Q: What does ML-r²SCAN shifted to the HSE06 gap give for KRbGa2Te2F12 [C2]?
A: The long-wavelength index of refraction is 1.56.

Q: What does ML-r²SCAN shifted to the HSE06 gap give for Na4BeAlSi4O12Br [I-4]?
A: The long-wavelength index of refraction is 1.52.

Task: estimate the ML-r²SCAN shifted to the HSE06 gap with spin–orbit coupling result for K2CeTe3 [C2/m, No. 12].
Answer: long-wavelength index of refraction 2.6

Task: estimate the ML-r²SCAN+U shifted to the HSE06 gap result for BaCu2As2P4O18 [Cc, No. 9].
Answer: long-wavelength index of refraction 1.7

Q: What does ML-r²SCAN+U shifted to the HSE06 gap give for Sm2W2O7 [I41/a]?
A: The long-wavelength index of refraction is 2.4.

Task: estimate the ML-r²SCAN+U shifted to the HSE06 gap result for SrGd2NiO5 [Immm, No. 71].
Answer: long-wavelength index of refraction 2.0

Task: estimate the ML-r²SCAN shifted to the HSE06 gap result for Ac(CN2)Br [P6322].
Answer: long-wavelength index of refraction 2.0

Task: estimate the ML-r²SCAN+U shifted to the HSE06 gap result for In2CrF8 [C2/m, No. 12].
Answer: long-wavelength index of refraction 1.55

Task: estimate the ML-r²SCAN+rVV10 shifted to the HSE06 gap result for SeOCl2 [P21/c].
Answer: long-wavelength index of refraction 1.9

Q: What does ML-r²SCAN shifted to the HSE06 gap give for barium tetrapolyphosphate [P1, No. 1]?
A: The long-wavelength index of refraction is 1.6.

Task: estimate the ML-r²SCAN+rVV10 shifted to the HSE06 gap result for C18H4F10N2O [P1, No. 1].
Answer: long-wavelength index of refraction 1.8

Q: What does ML-r²SCAN+rVV10 shifted to the HSE06 gap give for Ca3PbCl8 [R-3m, No. 166]?
A: The long-wavelength index of refraction is 1.8.

Task: estimate the ML-r²SCAN shifted to the HSE06 gap result for Cs2Li3TlF6 [C2/m, No. 12].
Answer: long-wavelength index of refraction 1.6

Task: estimate the ML-r²SCAN+rVV10 shifted to the HSE06 gap result for Sr15Sb5H6Br9 [Pm, No. 6].
Answer: long-wavelength index of refraction 2.3

Task: estimate the ML-r²SCAN+rVV10 shifted to the HSE06 gap result for C10H10AuCl5F2 [Ibam, No. 72].
Answer: long-wavelength index of refraction 1.8

Task: estimate the ML-r²SCAN+rVV10 shifted to the HSE06 gap result for KCs2PuCl6 [R-3].
Answer: long-wavelength index of refraction 1.58

Q: What does ML-r²SCAN shifted to the HSE06 gap give for K2ZrBi2SeO10 [Pnma]?
A: The long-wavelength index of refraction is 2.0.

Task: estimate the ML-r²SCAN shifted to the HSE06 gap result for La2Al2HfS8 [P2_13, No. 198].
Answer: long-wavelength index of refraction 2.5

Q: What does ML-r²SCAN shifted to the HSE06 gap give for NaAgGeF6 [P-31c, No. 163]?
A: The long-wavelength index of refraction is 1.45.

Q: What does ML-r²SCAN shifted to the HSE06 gap give for ZnSn2O4 [Imma]?
A: The long-wavelength index of refraction is 2.3.

Task: estimate the ML-r²SCAN shifted to the HSE06 gap result for Ca3GaN3 [P6_3/m, No. 176].
Answer: long-wavelength index of refraction 2.4

Q: What does ML-r²SCAN shifted to the HSE06 gap give for Na3Sb4O10(BO3) [P-1, No. 2]?
A: The long-wavelength index of refraction is 1.8.

Task: estimate the ML-r²SCAN+rVV10 shifted to the HSE06 gap result for Al12O17 [Cmcm, No. 63].
Answer: long-wavelength index of refraction 1.7

Task: estimate the ML-r²SCAN+U shifted to the HSE06 gap result for iron orthotantalate [Imma, No. 74].
Answer: long-wavelength index of refraction 2.1

Q: What does ML-r²SCAN+rVV10 shifted to the HSE06 gap give for Ti(SO4)(SeO3) [P-3, No. 147]?
A: The long-wavelength index of refraction is 1.9.

Q: What does ML-r²SCAN+U shifted to the HSE06 gap give for Ra2MnWO6 [I4/mmm, No. 139]?
A: The long-wavelength index of refraction is 2.2.

Task: estimate the ML-r²SCAN shifted to the HSE06 gap with spin–orbit coupling result for SrBiAlTe4 [Cmcm, No. 63].
Answer: long-wavelength index of refraction 3.4

Q: What does ML-r²SCAN shifted to the HSE06 gap give for SrZnS2 [P2_1/c, No. 14]?
A: The long-wavelength index of refraction is 2.2.

Task: estimate the ML-r²SCAN shifted to the HSE06 gap result for AuGaSiF6 [P2_13, No. 198].
Answer: long-wavelength index of refraction 1.6

Q: What does ML-r²SCAN+U shifted to the HSE06 gap give for Ra2ZnWO6 [Fm-3m, No. 225]?
A: The long-wavelength index of refraction is 2.2.

Q: What does ML-r²SCAN shifted to the HSE06 gap give for TaNbFeOsSb2 [Pmm2, No. 25]?
A: The long-wavelength index of refraction is 4.3.

Q: What does ML-r²SCAN+U shifted to the HSE06 gap give for LaCrMoO6 [P-31c, No. 163]?
A: The long-wavelength index of refraction is 2.3.